Machine-learning estimates, not calculations

Calculations on the C-K pair (C$_\text{i}$–K$_\text{Si}$) in 4H-silicon carbide with ML-estimated HSE06 yield a binding energy (positive if they attract) (K_Si(-1) + C_i(0) → K_Si–C_i(-1)) of 3.15 eV. With estimated HSE06, we obtain for Li on Hf's site next to Se on O's site in monoclinic HfO2 [P21/c] a binding energy (positive if they attract) (Li_Hf(-3) + Se_O(0) → Li_Hf–Se_O(-3)) of 1.13 eV. Calculations on Ga on Ge's site next to In on Ge's site in rutile GeO2 [P42/mnm] with ML-predicted HSE06 yield a binding energy (positive if they attract) (Fermi level at the conduction band's bottom) of -0.43 eV. With ML-estimated HSE06, we obtain for the Cl-B pair (Cl$_\text{i}$–B$_\text{Ga}$) in wurtzite gallium nitride [No. 186] a binding energy (positive if they attract) (B_Ga(0) + Cl_i(-1) → B_Ga–Cl_i(-1)) of 1.03 eV. With ML-predicted HSE06, we obtain for the C-Sn pair (C$_\text{i}$–Sn$_\text{Ga}$) in β-gallium oxide [No. 12] a binding energy (positive if they attract) (Sn_Ga(+1) + C_i(0) → Sn_Ga–C_i(+1)) of 0.07 eV. With estimated HSE06, we obtain for a pair made of vanadium in an interstitial position and a Cl substitutional on O in cuprite cuprous oxide a binding energy (positive if they attract) (between neutral defects) of 1.27 eV. With ML-estimated HSE06, we obtain for the Na-Cu pair (Na$_\text{i}$–Cu$_\text{i}$) in alpha-alumina [No. 167] a binding energy (positive if they attract) (Cu_i(-1) + Na_i(-1) → Cu_i–Na_i(-2)) of 0.77 eV. Calculations on Be on C's site next to Sb on C's site in C [Fd-3m] with surrogate HSE06 yield a binding energy (positive if they attract) (Fermi level at mid-gap) of 2.53 eV. With surrogate HSE06, we obtain for the Nb-Ag pair (Nb$_\text{Al}$–Ag$_\text{Al}$) in wurtzite aluminum nitride a binding energy (positive if they attract) (Ag_Al(-2) + Nb_Al(+2) → Ag_Al–Nb_Al(0)) of 2.23 eV. With ML-HSE06, we obtain for the N-Ag pair (N$_\text{S}$–Ag$_\text{Mo}$) in molybdenite (molybdenum disulfide) [No. 194] a binding energy (positive if they attract) (Fermi level at the valence band's top) of 0.46 eV. With estimated HSE06, we obtain for the Sr-I pair (Sr$_\text{Zr}$–I$_\text{O}$) in monoclinic zirconia a binding energy (positive if they attract) (I_O(+3) + Sr_Zr(0) → I_O–Sr_Zr(+3)) of 1.47 eV. Calculations on Si on N's site next to Y on Si's site in beta-Si3N4 [P63/m] with estimated HSE06 yield a binding energy (positive if they attract) (Si_N(-1) + Y_Si(-1) → Si_N–Y_Si(-2)) of -0.69 eV. With ML-estimated HSE06, we obtain for the Zn-Ga pair (Zn$_\text{Ge}$–Ga$_\text{Ge}$) in diamond-cubic germanium a binding energy (positive if they attract) (Ga_Ge(-1) + Zn_Ge(-2) → Ga_Ge–Zn_Ge(-3)) of -0.88 eV. With surrogate HSE06, we obtain for the Y-Al pair (Y$_\text{Zn}$–Al$_\text{Zn}$) in wurtzite zinc oxide a binding energy (positive if they attract) (Al_Zn(+1) + Y_Zn(+1) → Al_Zn–Y_Zn(+2)) of -0.42 eV. Calculations on the Na-C pair (Na$_\text{Al}$–C$_\text{As}$) in zincblende aluminum arsenide [No. 216] with estimated HSE06 yield a binding energy (positive if they attract) (C_As(-1) + Na_Al(-1) → C_As–Na_Al(-2)) of 0 eV. With surrogate HSE06, we obtain for the Hf-C pair (Hf$_\text{Ce}$–C$_\text{O}$) in cubic ceria a binding energy (positive if they attract) (C_O(-1) + Hf_Ce(0) → C_O–Hf_Ce(-1)) of 0.47 eV. With estimated HSE06, we obtain for the H-Re pair (H$_\text{i}$–Re$_\text{Hf}$) in ordered Hf$_{0.5}$Zr$_{0.5}$O$_2$ [No. 7] (ordered alloy) a binding energy (positive if they attract) (Re_Hf(-1) + H_i(-1) → Re_Hf–H_i(-2)) of 0.28 eV. With ML-predicted HSE06, we obtain for B on Si's site next to Na on Si's site in alpha-quartz SiO2 [P3221] a binding energy (positive if they attract) (B_Si(-1) + Na_Si(-1) → B_Si–Na_Si(-2)) of 0.87 eV. With ML-estimated HSE06, we obtain for the Ga-F pair (Ga$_\text{Hf}$–F$_\text{O}$) in HfSiO$_4$ (hafnium silicate) [No. 141] a binding energy (positive if they attract) (between neutral defects) of 6.46 eV. With ML-estimated HSE06, we obtain for the Ti-Be pair (Ti$_\text{Ca}$–Be$_\text{Ca}$) in cubic calcium fluoride a binding energy (positive if they attract) (Be_Ca(0) + Ti_Ca(+1) → Be_Ca–Ti_Ca(+1)) of 0.47 eV. With ML-estimated HSE06, we obtain for the S-Mg pair (S$_\text{O}$–Mg$_\text{Y}$) in cubic yttrium oxide [No. 206] a binding energy (positive if they attract) (Mg_Y(-1) + S_O(0) → Mg_Y–S_O(-1)) of 0.77 eV. With ML-estimated HSE06, we obtain for the Cu-Sb pair (Cu$_\text{i}$–Sb$_\text{Sn}$) in rutile tin dioxide a binding energy (positive if they attract) (Fermi level at the conduction band's bottom) of -0.29 eV. Calculations on the Nb-Ag pair (Nb$_\text{W}$–Ag$_\text{W}$) in 2H-tungsten diselenide with ML-estimated HSE06 yield a binding energy (positive if they attract) (Ag_W(+1) + Nb_W(-1) + h⁺ → Ag_W–Nb_W(+1)) of 0.5 eV. Calculations on the W-Fe pair (W$_\text{Sr}$–Fe$_\text{Sr}$) in tetragonal strontium titanate [No. 140] with ML-predicted HSE06 yield a binding energy (positive if they attract) (Fe_Sr(0) + W_Sr(+2) → Fe_Sr–W_Sr(+2)) of 0.3 eV. With ML-HSE06, we obtain for the vacancy-Sr pair (Va$_\text{Ga}$–Sr$_\text{Ga}$) in zincblende gallium arsenide [No. 216] a binding energy (positive if they attract) (between neutral defects) of 1.41 eV. With ML-predicted HSE06, we obtain for the Nb-Mn pair (Nb$_\text{In}$–Mn$_\text{In}$) in InGaZnO$_4$ (IGZO) [No. 10] (ordered alloy) a binding energy (positive if they attract) (Mn_In(0) + Nb_In(+2) → Mn_In–Nb_In(+2)) of 0.17 eV. Calculations on the H-Cr pair (H$_\text{i}$–Cr$_\text{i}$) in diamond cubic silicon with estimated HSE06 yield a binding energy (positive if they attract) (between neutral defects) of 2.1 eV. With ML-estimated HSE06, we obtain for the In-C pair (In$_\text{i}$–C$_\text{P}$) in zincblende indium phosphide a binding energy (positive if they attract) (C_P(-1) + In_i(+3) → C_P–In_i(+2)) of 1.29 eV.